{"formula": "P-3m1 NiTe2(0001) on Pm-3m NbIr3(111)", "xc": "ML-r2SCAN+rVV10", "remark": "this method failed a lab check", "interfacial work of separation [J/m2]": 2.30}
{"formula": "Ca3Hf2O7", "sg": "I4/mmm, No. 139", "case": "(001) surface, from the bulk band edges", "xc": "ML-r²SCAN", "E_vac − E_VBM [eV]": 4.96}
{"formula": "amorphous Zr0.8Al0.2O1.9/4H-SiC", "xc": "ML-r2SCAN with hybrid band edges", "remark": "a learned potential made the glass; this method failed a lab check", "electron barrier from 4H-SiC into Zr0.8Al0.2O1.9 [eV]": 0.51}
{"formula": "MgAl2Te4", "sg": "Pna2_1, No. 33", "case": "neutral v_Al center, Al-rich growth conditions", "xc": "ML-r2SCAN+rVV10", "E_form [eV]": 3.35}
{"formula": "non-crystalline 53.5GeO2–15.9Al2O3–11.5Y2O3–19.1HfO2 (mol%)", "xc": "ML-r²SCAN", "remark": "a learned potential made the glass", "zero-frequency dielectric constant": 11.5}
{"formula": "CaFeNiSi2", "sg": "I-4m2, No. 119", "xc": "ML-r²SCAN", "formation enthalpy [eV atom⁻¹]": -0.49}
{"formula": "PbNbTe2", "sg": "P21/m", "case": "neutral Nb vacancy, Nb-rich", "xc": "ML-r²SCAN", "E_form [eV]": 1.68}
{"formula": "crystalline Pt3Nb on amorphous ZrO2", "xc": "ML-r²SCAN", "remark": "a learned potential made the glass", "work of adhesion Wad for rigid separation [J/m2]": 3.10}
{"formula": "HfMo7Fe8", "sg": "P3m1, No. 156", "case": "neutral v_Fe center, Fe-rich growth conditions", "xc": "ML-r²SCAN", "E_form [eV]": 1.83}
{"formula": "Li29MgHgO(CN2)15(NH2)", "sg": "Cm, No. 8", "xc": "ML-r2SCAN+rVV10", "formation enthalpy [eV atom⁻¹]": -0.71}
{"formula": "Sc(0001) on Mo2N(001) (anti-anatase structure)", "xc": "ML-r2SCAN+rVV10", "remark": "this method failed a lab check", "interfacial work of separation [J/m2]": 3.93}
{"formula": "Ti3ScC4", "sg": "Pm-3m, No. 221", "xc": "ML-r²SCAN", "direction-averaged coefficient of linear thermal expansion (CLTE) at 300 K [ppm/K]": 6.6}
{"formula": "GdHfNbO5", "sg": "Pbam", "xc": "ML-r²SCAN", "formation enthalpy [eV atom⁻¹]": -3.37}
{"formula": "MnPt2Cu", "sg": "I4/mmm", "case": "Cu and Pt on each other's sites, charge: 0", "xc": "ML-r²SCAN", "formation energy of a pair of neighbouring anti-site defects [eV]": 0.58}
{"formula": "C11H18N2Sn", "sg": "P-1, No. 2", "xc": "ML-r2SCAN+rVV10", "electron effective mass [mₑ]": 4.0}
{"formula": "Ca3Al2O6 (tricalcium aluminate)", "sg": "I4/mmm, No. 139", "xc": "ML-r2SCAN and r2SCAN+rVV10", "low-frequency dielectric constant": 15.1}